None of the values below was calculated or measured; each is a machine-learned estimate of what the named method would yield. Some random noise has been added.

Entry for the first-neighbour pair formed by the Si monovacancy and a single Mn atom replacing Si in SiGe, ordered as zinc blende (the real alloy is random): ML-estimated HSE06 pair binding energy (energy of the isolated neutral defects minus that of the neutral pair) = 0.7 eV.
The entry for an interface holding 1.3e15 atoms/cm² of F between Au(111) and VB(101) (CrB structure) (remark: this method has passed no lab check, and failed one on pairs that react) records the ML-estimated r2SCAN+rVV10 work of separation as about 0.55 J/m².
Next is rutile TiO2 containing substitutional N on the O site and one F atom in place of a host O atom as nearest neighbours, where ML-estimated HSE06 puts the pairing energy (isolated neutral defects minus neutral pair, positive if bound) at 2.5 eV.
If ML-estimated HSE06 is used for the 1NN complex of Al occupying one Ge site with a vacant Ge site in SiGe, the resulting complex binding energy (sum of the two neutral formation energies minus that of the neutral pair) is about 1.2 eV.
Evaluating the association energy (energy released on pairing, with all species neutral) for the first-neighbour pair formed by one Pd atom in place of a host Ge atom and an extra O atom between lattice sites in SiGe, ordered as zinc blende (the real alloy is random) with ML-estimated HSE06 gives about 0.6 eV.
